Estimates for ideal, clean interfaces

Calculations on P2/c GdTaO4(001) on R-3 ZnSnF6(01-12) with estimated r2SCAN+rVV10 yield a work of separation of 1.2 J/m².